Machine-learning estimates, not calculations

Formula; Symmetry; Case; Method; Remark; Result
monoclinic HfO2; -; Ba in place of one Hf atom next to a N interstitial; surrogate HSE06; -; reaction energy gain for Ba_Hf(-1) + N_i(+2) → Ba_Hf–N_i(+1) 1.99 eV
3C-SiC; -; complex of Al substituting for C and a Te_Si substitution; ML-predicted HSE06; -; fixed-charge binding energy (q = +1) 1.62 eV
alpha-Al2O3; R-3c; Fe replacing an Al atom paired with I in place of one O atom; surrogate HSE06; shallow levels aren't counted; thermodynamic charge transition level (+1/0) from the valence band 3.7 eV
alpha-GaN; -; single Ta atom replacing Ga and the Ga vacancy on neighbouring sites; estimated HSE06; shallow levels aren't counted; thermodynamic charge transition level (+2/+1) from the valence band 0.34 eV
diamond cubic Si; -; substitutional Mg on the Si sublattice paired with a Na interstitial; ML-HSE06; shallow levels aren't counted; charge transition level (0/-1) below the conduction band minimum 0.88 eV
β-Si3N4; -; P on the Si sublattice in the first coordination shell of Ge occupying one Si site; ML-HSE06; -; binding energy (positive if they attract) (Ge_Si(-2) + P_Si(-1) → Ge_Si–P_Si(-3)) -0.2 eV
AlN; P63mc; Mn migration by the interstitial mechanism, wurtzite, charge +2; ML-estimated r2SCAN; -; migration barrier 2.08 eV
monoclinic ZrO2; -; nearest-neighbor pair of a potassium atom occupying a zirconium site and carbon substituting for oxygen; surrogate HSE06; -; binding energy (positive if they attract) (C_O(-2) + K_Zr(-3) → C_O–K_Zr(-5)) -1.9 eV